Estimates, from a fitted model

Answer: the room-temperature ML-estimated formation enthalpy of CeZr2O6 is -3.77 eV/atom.